Q: What does ML-DFT (r2SCAN) give for orthorhombic YbNiGe$_{2}$ (Immm, No. 71)?
A: The cohesive energy is 4.24 eV atom⁻¹.

Q: What does ML-DFT (r2SCAN) give for tetragonal BaZnSnSe$_{4}$ (I$\bar{4}$, No. 82)?
A: The cohesive energy is 3.49 eV atom⁻¹.

Task: estimate the ML-DFT (r2SCAN) result for rhombohedral Zr$_{2}$Ge$_{2}$Os$_{2}$Pt (R$\bar{3}$m, No. 166).
Answer: cohesive energy 6.44 eV atom⁻¹

Task: estimate the ML-DFT (r2SCAN) result for tetragonal Rh$_{2}$B$_{3}$GaSn$_{4}$ (P$\bar{4}$m2, No. 115).
Answer: cohesive energy 4.57 eV atom⁻¹

Q: What does ML-DFT (r2SCAN) give for orthorhombic HfTaP$_{2}$ (Pmmn, No. 59)?
A: The cohesive energy is 6.32 eV atom⁻¹.

Task: estimate the ML-r²SCAN+rVV10 result for triclinic CdBaTeSe (P1, No. 1).
Answer: cohesive energy 3.58 eV atom⁻¹

Q: What does ML-DFT (r2SCAN) give for hexagonal SrAc$_{7}$Mg$_{23}$Zn$_{2}$ (P6$_{3}$/mmc, No. 194)?
A: The cohesive energy is 2.17 eV atom⁻¹.

Q: What does ML-DFT (r2SCAN) give for hexagonal ordered Sc$_{0.5}$Al$_{0.5}$ZrN (P6$_{3}$/mmc, No. 194)?
A: The cohesive energy is 6.28 eV atom⁻¹.

Task: estimate the ML-DFT (r2SCAN) result for monoclinic FePt$_{3}$Mg (C2/c, No. 15).
Answer: cohesive energy 5.21 eV atom⁻¹

Q: What does ML-DFT (r2SCAN) give for monoclinic NbSbO$_{4}$ (Cc, No. 9)?
A: The cohesive energy is 5.68 eV atom⁻¹.

Task: estimate the ML-r²SCAN+rVV10 result for rhombohedral Tc$_{3}$RuSb$_{4}$ (R$\bar{3}$m, No. 166).
Answer: cohesive energy 4.72 eV atom⁻¹

Q: What does ML-r²SCAN+rVV10 give for orthorhombic YAsSe (Pnma, No. 62)?
A: The cohesive energy is 5.05 eV atom⁻¹.

Q: What does ML-r²SCAN+rVV10 give for rhombohedral In$_{4}$Ga$_{4}$(TeO$_{6}$)$_{3}$(AsO$_{4}$)$_{2}$ (R$\bar{3}$, No. 148)?
A: The cohesive energy is 4.43 eV atom⁻¹.

Task: estimate the ML-DFT (r2SCAN) result for rhombohedral CrTi$_{15}$S$_{32}$ (R$\bar{3}$m, No. 166).
Answer: cohesive energy 4.97 eV atom⁻¹

Task: estimate the ML-DFT (r2SCAN) result for rhombohedral Ca$_{2}$BaV$_{2}$O$_{8}$ (R3m, No. 160).
Answer: cohesive energy 6.06 eV atom⁻¹

Task: estimate the ML-r²SCAN+rVV10 result for orthorhombic Sr$_{8}$O$_{5}$(IO$_{4}$)$_{2}$ (P2$_{1}$2$_{1}$2$_{1}$, No. 19).
Answer: cohesive energy 4.86 eV atom⁻¹

Q: What does ML-r²SCAN+rVV10 give for monoclinic CdInAlAs$_{2}$Te (Cm, No. 8)?
A: The cohesive energy is 3.13 eV atom⁻¹.

Task: estimate the ML-DFT (r2SCAN) result for monoclinic CuIn$_{2}$F$_{8}$ (C2/m, No. 12).
Answer: cohesive energy 3.94 eV atom⁻¹

Task: estimate the ML-DFT (r2SCAN) result for monoclinic Zr$_{2}$PtBi (P2$_{1}$/m, No. 11).
Answer: cohesive energy 5.61 eV atom⁻¹

Q: What does ML-DFT (r2SCAN) give for Ni4CuAu5 (P4/mmm)?
A: The cohesive energy is 3.87 eV atom⁻¹.

Q: What does ML-DFT (r2SCAN) give for HfNb9Co6Ni (Pmna)?
A: The cohesive energy is 5.86 eV atom⁻¹.

Task: estimate the ML-DFT (r2SCAN) result for Cr4Ga (Cm).
Answer: cohesive energy 3.40 eV atom⁻¹

Task: estimate the ML-r²SCAN+rVV10 result for Rb3TaTe4 (I-43m).
Answer: cohesive energy 3.53 eV atom⁻¹

Q: What does ML-DFT (r2SCAN) give for monoclinic Cs$_{2}$PbSc$_{2}$O$_{6}$ (C2/m, No. 12)?
A: The cohesive energy is 5.08 eV atom⁻¹.